Surrogate-model predictions

ML-predicted r2SCAN+rVV10 gives P4/mmm CuAu(001) on Fm-3m NaI(100) (remark: this method failed a lab check: work of separation) an interfacial work of separation of 0.66 J m-2.
ML-predicted r2SCAN+rVV10 predicts that cubic ytterbium(111)/B2 TmTl(111) has an interfacial work of separation of 1.77 J m-2.
ML-predicted r2SCAN+rVV10 predicts that cubic scandium trialuminide (111)/tetragonal AlInP2(100) [zincblende (110)] (remark: this method failed a lab check: work of separation) has an interfacial work of separation of 1.49 J m-2.
ML-predicted r2SCAN+rVV10 gives cubic actinium dihydride (111)/tetragonal tantalum dioxide (101) an interfacial work of separation of 1.64 J m-2.
ML-predicted r2SCAN+rVV10 gives cubic Co2MnSi(211)/orthorhombic titanium digermanide (111) an interfacial work of separation of 3.13 J m-2.
ML-predicted r2SCAN+rVV10 gives face-centered cubic aluminum(100)/tetragonal Sr4As2O(101) (remark: this method failed a lab check: work of separation) an interfacial work of separation of 0.96 J m-2.
ML-predicted r2SCAN+rVV10 gives the Pt3Sn(111)–Ta-terminated ε-Fe2N-structured ditantalum nitride (10−11) interface (remark: this method has passed no lab check, and failed one on pairs that react) an interfacial work of separation of 4.72 J m-2.
ML-predicted r2SCAN+rVV10 predicts that cubic YZn(100)/trigonal zirconium disulfide (0001) (remark: this method failed a lab check: work of separation) has an interfacial work of separation of 2.39 J m-2.
ML-predicted r2SCAN+rVV10 predicts that Pa-3 CoS2(100) on Pnma Sb2S3(101) (remark: this method failed a lab check: work of separation) has an interfacial work of separation of 0.39 J m-2.
ML-predicted r2SCAN+rVV10 gives tetragonal barium trisulfide (101)/tetragonal Th2N2Te(101) an interfacial work of separation of 0.78 J m-2.
ML-predicted r2SCAN+rVV10 gives orthorhombic Nb3B4(101)/cubic TmAu(110) an interfacial work of separation of 3.21 J m-2.
ML-predicted r2SCAN+rVV10 predicts that cubic titanium carbide (100)/cubic cadmium sulfide (100) (remark: this method failed a lab check: work of separation) has an interfacial work of separation of 0.78 J m-2.
ML-predicted r2SCAN+rVV10 predicts that rhombohedral KPrS2(10-14)/trigonal germanium dioxide (10-10) has an interfacial work of separation of 1.3 J m-2.
ML-predicted r2SCAN+rVV10 gives hexagonal zirconium(0001)/monoclinic niobium ditelluride (20-1) an interfacial work of separation of 2.11 J m-2.
ML-predicted r2SCAN+rVV10 predicts that monoclinic tantalum ditelluride (20-1)/Cu3Au-type VIr3(111) has an interfacial work of separation of 1.51 J m-2.
ML-predicted r2SCAN+rVV10 predicts that orthorhombic nickel germanide (101)/rhombohedral sodium yttrium sulfide (0001) (remark: this method failed a lab check: work of separation) has an interfacial work of separation of 0.55 J m-2.